Estimates from a network trained on simulations for possibly hypothetical materials (not simulated directly).

Calculations on monoclinic Ce2K3LiS6 (#12) with ML-r2SCAN+rVV10 and r2SCAN yield a hole-polaron mass m_pol of 5.7 m_e.
With ML-r²SCAN, we obtain for trigonal CsSb3Th2 (#164) a hole-polaron mass m_pol of 0.82 m_e.